Estimates for ideal, clean interfaces

ML-estimated r2SCAN+rVV10 run on Y2C (10-14) on Ag (110) finished: work of separation = 1.9 J/m²
ML-estimated r2SCAN+rVV10 run on NaRhO2 (10-14) on LiF (100) finished: work of separation = 0.6 J/m²
ML-estimated r2SCAN+rVV10 run on YPd3 (111) on InTe (111) finished: work of separation = 2.1 J/m²
ML-estimated r2SCAN+rVV10 run on Ag(111) on GaN(11−20) (wurtzite structure) (remark: this method failed its lab check) finished: work of separation = 1.2 J/m²